# Surrogate-model predictions for possibly hypothetical materials (not first-principles results)

Calculations on Hf<sub>3</sub>Sr<sub>2</sub>S<sub>8</sub> (P4<sub>2</sub>/mmc, #131) with ML-r²SCAN+rVV10 yield a hole effective mass m<sub>h</sub>* of 1.2 m₀.

Calculations on MnCuSbO<sub>6</sub> (P4<sub>2</sub>nm, #102) with ML-r²SCAN+U yield a hole effective mass m<sub>h</sub>* of 2.2 m₀.

With ML-DFT (r2SCAN), we obtain for YGeBO<sub>5</sub> (Pm-3m, #221) a hole effective mass m<sub>h</sub>* of 2.3 m₀.

With ML-r²SCAN+rVV10, we obtain for LiNaPo (P4/nmm) a hole effective mass m<sub>h</sub>* of 0.8 m₀.

With ML-r²SCAN+rVV10, without spin-orbit coupling, averaged at 300 K, over all directions, we obtain for Lu<sub>4</sub>O<sub>4</sub>Se<sub>3</sub> (Pnma, #62) a mean hole effective mass m<sub>h</sub>* of 0.6 m₀.

Calculations on LaYAt2W4O16 (P21) with ML-DFT (r2SCAN) yield a hole effective mass m<sub>h</sub>* of 6 m₀.

With ML-r²SCAN+U, we obtain for Li8Mn3Si4O15 (C2) a hole effective mass m<sub>h</sub>* of 22 m₀.

Calculations on ReTa<sub>6</sub>La<sub>4</sub>Rb<sub>4</sub>SbO<sub>28</sub> (P1, #1) with ML-DFT (r2SCAN) yield a hole effective mass m<sub>h</sub>* of 9 m₀.

Calculations on V<sub>2</sub>Zn<sub>7</sub>O<sub>12</sub> (C2/c, #15) with ML-DFT (r2SCAN) yield a hole effective mass m<sub>h</sub>* of 2.5 m₀.

Calculations on ordered Cs<sub>0.625</sub>Rb<sub>0.375</sub>Cl (R-3m, #166) with ML-r²SCAN+rVV10 yield a hole effective mass m<sub>h</sub>* of 4 m₀.

With ML-r²SCAN+rVV10, we obtain for NdTeO<sub>3</sub>Cl (P4/nmm, #129) a hole effective mass m<sub>h</sub>* of 1.1 m₀.

Calculations on Rb<sub>2</sub>GeTe<sub>5</sub> (I4/mcm, #140) with ML-DFT (r2SCAN) yield a hole effective mass m<sub>h</sub>* of 0.7 m₀.

Calculations on H<sub>10</sub>C<sub>14</sub>N<sub>5</sub> (C2/c, #15) with ML-r²SCAN+rVV10 yield a hole effective mass m<sub>h</sub>* of 6 m₀.

With ML-DFT (r2SCAN), we obtain for La<sub>2</sub>AlBW<sub>2</sub>O<sub>12</sub> (P-31c, #163) a hole effective mass m<sub>h</sub>* of 4 m₀.

With ML-DFT (r2SCAN), we obtain for Cu6GeWS8 (P63mc) a hole effective mass m<sub>h</sub>* of 1.5 m₀.

With ML-r²SCAN+rVV10, we obtain for ZnY<sub>2</sub>Te<sub>4</sub> (Pnma, #62) a hole effective mass m<sub>h</sub>* of 0.5 m₀.

Calculations on NiCu<sub>3</sub>Fe<sub>2</sub>Cr<sub>6</sub>H<sub>21</sub> (Cm, #8) with ML-r²SCAN+U yield a hole effective mass m<sub>h</sub>* of 6 m₀.

With ML-r²SCAN+rVV10, we obtain for Ga<sub>2</sub>PbI<sub>2</sub>Br<sub>2</sub> (C2/m, #12) a hole effective mass m<sub>h</sub>* of 0.7 m₀.

Calculations on MnSr<sub>26</sub>O<sub>27</sub> (Fm-3m, #225) with ML-DFT (r2SCAN) yield a hole effective mass m<sub>h</sub>* of 12 m₀.

With ML-r²SCAN+rVV10, we obtain for HgGd<sub>2</sub>Ba<sub>2</sub>Se<sub>10</sub> (Pnma, #62) a hole effective mass m<sub>h</sub>* of 1.0 m₀.

Calculations on HfPbGe<sub>2</sub>O<sub>7</sub> (C2, #5) with ML-DFT (r2SCAN) yield a hole effective mass m<sub>h</sub>* of 2.2 m₀.

With ML-r²SCAN+rVV10, we obtain for N17H15BrO2S (P-1) a hole effective mass m<sub>h</sub>* of 15 m₀.

Calculations on MgLi<sub>6</sub>S<sub>4</sub> (Fd-3m, #227) with ML-r²SCAN+rVV10, without spin-orbit coupling, averaged at 300 K, over all directions yield a mean hole effective mass m<sub>h</sub>* of 1.6 m₀.

With ML-r²SCAN+U, we obtain for AlFeCa<sub>2</sub>O<sub>5</sub> (Pnma, #62) a hole effective mass m<sub>h</sub>* of 1.4 m₀.